Neural-network predictions (not simulated directly).

Within ML-DFT (r2SCAN), GeTiO4 (I-4) is found to have a hole effective mass m_h* of 6.3 mₑ.
Within ML-r²SCAN+rVV10, cubic BiSr₃Cl₃ (Pm3̄m, No. 221) is found to have a bulk modulus B of 31.2 GPa.
melt-quenched amorphous Te₆₈S₁₅Sb₁₁Se₆ was studied in ML-r²SCAN+rVV10 (remark: a learned potential made the glass), where its dens. equals 5.36 g/cm3.
Within ML-r²SCAN+rVV10, the (101) surface of K4SnSe2S2 (P21212) is found to have a VBM depth below vacuum of 4.01 eV.
Within ML-hybrid DFT (HSE06), substitutional Sn on the Sb site (Sn_Sb) in cubic YBa₂SbO₆ (Fm3̄m, No. 225) (remark: further charges may be stable) is found to have a trap level E_t − E_v (0/-1) of 0.56 eV.
Within ML-hybrid DFT (HSE06), monoclinic TaLaCa₂N₄ (P2/m, No. 10) is found to have a predicted band gap of 0.80 eV.
Within ML-DFT (r2SCAN), LaCoSi2 (Cmcm) is found to have a ρ(300 K) of 42.4 μΩ cm.
monoclinic MnMgS₂ (P2₁/c, No. 14) (at a temperature of 300 K) was studied in ML-r²SCAN+rVV10, where its k_L (no isotope scattering) equals 6.8 W m-1 K-1.
rhombohedral Mo₂VC₂ (R3̄m, No. 166) was studied in ML-DFT (r2SCAN), where its heat of formation equals -0.26 eV/atom.
Within ML-DFT-PBEsol, the (111) face of monoclinic ZnIn₈Ag₃ (C2, No. 5) is found to have a γ_surf of 0.64 J/m2.
Within ML-RPBE, the (011̄8) face of rhombohedral Nb₃ScC₄ (R3̄m, No. 166) is found to have a *OH adsorption energy ΔE from RPBE of -0.17 eV.
Within ML-DFT (r2SCAN), rhombohedral Ni₇La₂ (R3̄m, No. 166) is found to have a G-modulus of 45.6 GPa.
Within ML-DFT (r2SCAN), the (210) face of tetragonal NbHfInO₆ (P4₂nm, No. 102) is found to have a γ_surf of 1.37 J/m2.
Within ML-DFT (r2SCAN), amorphous HfSiO₄ with a CuZn metal gate (remark: a learned potential made the glass) is found to have a work of separation with slabs frozen at the interface geometry of 0.50 J/m2.
A Ga monovacancy (V_Ga) in monoclinic GaCsS₃ (Cm, No. 8) (optimal growth conditions for forming the defect) was studied in ML-r²SCAN with HSE06 band edges (remark: further charges may be stable), where its formation energy with the Fermi level at midgap equals 0.86 eV.
triclinic In₇AcP₂Se₂S₈ (P1̄, No. 2) was studied in ML-r²SCAN+rVV10, where its bulk modulus B equals 40.1 GPa.